A fitted model's guesses for known or invented materials.

Within ML-r2SCAN+rVV10, 2L-VF4 (remark: this method failed a lab check) is found to have a work of separation of 0.268 J/m². Within an ML model of a dielectric-dependent hybrid + spin-orbit coupling, PbTiO3/LaAl0.25Sc0.75O3 on KTaO3(001) (remark: this method failed a lab check) is found to have a hole barrier from the first layer into the second of 1.07 eV. Within ML-r²SCAN, LiSH·H2O (space group C2/m) is found to have an electron effective mass of 0.53 electron masses. amorphous Y2O3-doped TiO2 (12.4 mol% Y2O3) was studied in ML-r2SCAN with HSE06's shift (remark: a learned potential made the glass; this method failed a lab check), where its predicted Tauc gap equals 4.14 eV.